crystal	symmetry	functional	C_abs/V of a small sphere in water (700–1350 nm) [μm²/μm³]
SrMg3Al intermetallic	P2_1/m	ML-DFT (r2SCAN)	4.33
TiMn3Nb2Mo2 intermetallic	P4/mbm	ML-DFT (r2SCAN)	3.25